A fitted model's guesses for possibly hypothetical materials:

ML-r2SCAN gives Ru3Ir10Ni5Mn2 (No. 25) a mean sound speed of 3.34 km/s.

ML-r2SCAN predicts that Sr6Cu14SiAs10 (I4mm) has a mean sound speed of 2.70 km/s.